Estimates, from a fitted model

Columns: ML-estimated Debye temperature [K]; ML-estimated volume per atom [Å³]
La₃ZnGaSe₇: 233 26
LuV₂Zn₂C: 373 14.4
ZrCd2In: 276 21
Ca₃MnSb₃: 244 29
LaRhIn4Si2: 256 22
SrLaAgSe₃: 217 27
SrNiS₂ (P4/nmm): 333 20
CaSiP₂: 383 21
In₂W: 240 21
ZrMn₀.₀₆Al₂.₉₄: 557 17.2
CeSn₂Pd₃: 215 20
TlSn2: 119 28
Sb3O: 214 24
Na₂AgSb₂F₁₃: 234 15.0
TaSiC₂: 514 11.4
Zr₂Ni₀.₃₄Fe₀.₆₆: 244 18.9